trigonal potassium hexafluorohafnate (space group P321, #150) / ML-r²SCAN / predicted band gap 7.7 eV
monoclinic Ba₁₆ZrSn₇O₃₂ (space group C2/m, #12) / ML-HSE / electronic permittivity 3.8
BaMgF4 (space group Cmc21), interstitial H, in the growth that favours it most / ML-r2SCAN with HSE06 band edges (remark: further charges may be stable) / formation energy with Fermi level in mid gap 1.1 eV
rhombohedral GaAlO₃ (space group R3c, #161), neutral vacant O site (Va_O), O-rich / ML-r²SCAN / formation energy 5.9 eV
monoclinic CaNb₂F₁₂ (space group C2, #5) / ML-HSE / electronic permittivity 2.1
face-centered cubic Al(100)/hexagonal BeO(10-10) contact / ML-r2SCAN+rVV10 with HSE06 band edges (remark: this method failed a lab check) / electron barrier 4.6 eV
amorphous Co₀.₇Nb₀.₁₇Cu₀.₁₃ / ML-r²SCAN (remark: a learned potential made the glass) / formation energy 0.1 eV/atom
tetragonal BeCd₃S₄(1 0 2) slab (space group I-42m, #121), from the bulk band edges / ML-HSE / ionization energy 6.7 eV
amorphous Ta₀.₅₄Hf₀.₂₄B₀.₁₇Lu₀.₀₅O₂.₁₆ / ML-r2SCAN+rVV10 (remark: a learned potential made the glass) / Young's modulus 94 GPa
amorphous Y88Fe12 at 2.094 g/cm³ / ML-r2SCAN+rVV10 (remark: a learned potential made the glass) / Young's modulus 41 GPa
In5SnSb3Te (space group P1), Zn on In's site / an ML model of the study of a defect (r2SCAN, against HSE06's band edges) (remark: further charges may be stable) / defect's formation energy in mid-gap, under the growth that favours it 0.4 eV
amorphous ZrYSiOxNy (Zr:Y:Si = 37:32:31, O:N = 75:25) / ML-r²SCAN (remark: a learned potential made the glass) / static dielectric constant 18
MgHf2Ti3N6 (space group C2/m), (001) surface / ML-r²SCAN / surface energy 2.1 J/m²
monoclinic LiWIn₂₆P₂₆ (space group Cm, #8), substitutional vanadium impurity at the Li site / ML-r2SCAN with HSE06 band edges (remark: further charges may be stable) / transition level above valence band (0/-1) 1.1 eV
Hf(0001) on Sr-ended SrSnO3(010) (orthorhombic perovskite structure) / ML-r2SCAN+rVV10 with HSE06 band edges / electron barrier -0.2 eV
monoclinic KBeInF₆ (space group P2₁/m, #11) / ML-r²SCAN / hole mass 14 m_e
rhombohedral KLaMg₄S₆ (space group R-3m, #166), temperature: 300 / ML-r²SCAN / mean lattice thermal conductivity with one isotope of each element at 300 K by the Boltzmann equation in r2SCAN 7 W/(m K)
orthorhombic Mg₂AsN₃ (space group Cmc2₁, #36), substitutional Li impurity at the Mg site (Li_Mg) / ML-r2SCAN with HSE06 band edges (remark: further charges may be stable) / transition level above valence band (0/-1) 1.0 eV
La6Ga2NiPt5Se16 (space group I-4m2) / ML-r²SCAN / phonon-limited resistivity at 300 K 134 μΩ cm
K3Y2BiO6 (space group C2/m) / ML-r2SCANh / formation energy -2.5 eV per atom
P63/mmc CuS(0001) on Pnma MoO3(100) / ML-r2SCAN+rVV10 with HSE06 band edges (remark: this method failed a lab check) / electron barrier 0.3 eV
Au(100)–1L PtTe₂ interface / ML-r2SCAN+rVV10 with HSE06 band edges (remark: this method failed a lab check) / electron barrier 0.8 eV
Ba (space group Im-3m), dilute Zn solute / ML-r²SCAN / heat of solution from its element 0.4 eV
orthorhombic titanium dioxide (space group Pca2₁, #29), interstitial H (Hᵢ) / ML-r2SCAN with HSE06 band edges (remark: further charges may be stable) / transition level above valence band (+1/0) 3.6 eV
amorphous Ge₀.₁₉As₀.₅₃Se₀.₂₈ / ML-r2SCAN with HSE06's shift (remark: a learned potential made the glass; this method failed a lab check) / predicted Tauc gap 1.0 eV
monoclinic Hf₂Pa₂Ge₆As₃ (space group Pm, #6) / ML-r2SCAN+rVV10 / shear modulus 72 GPa
trigonal IrSb₂O₅(10-12) slab (space group P3m1, #156) / ML-r²SCAN / surface energy 0.5 J/m²
GaAs0.8125P0.1875/Si0.25Ge0.75 on Si0.625Ge0.375(001) / ML-HSE06 + spin-orbit coupling (remark: this method failed a lab check) / hole barrier from the first layer into the second -0.4 eV
triclinic HgIn₂O₄ (space group P-1, #2), substitutional Ni impurity at the In site (Ni_In) / an ML model of the study of a defect (r2SCAN, against HSE06's band edges) (remark: further charges may be stable) / defect's formation energy in mid-gap, under the growth that favours it 1.1 eV
interface between Pt(001) and Si-terminated RuSi(111) / ML-r2SCAN+rVV10 (remark: this method failed a lab check) / work of separation 4.2 J/m²
CrTc2Te2Se4 (space group Pc) / ML-r2SCAN+rVV10 / bulk modulus 42 GPa
trigonal LaBa₃O₄ (space group P3m1, #156) / ML-r2SCAN+rVV10 / shear modulus 30 GPa